Surrogate-model predictions

{"formula": "HfZrO4", "sg": "Pc", "case": "N_O-Y_Zr complex, an ordered alloy", "xc": "ML-estimated HSE06", "remark": "shallow levels aren't counted", "transition level for 0/-2 relative to the VBM [eV]": 2.17}
{"formula": "wurtzite GaN", "case": "interstitial H next to interstitial Li", "xc": "ML-HSE06", "remark": "shallow levels aren't counted", "E(+2/0) − E_VBM [eV]": 2.21}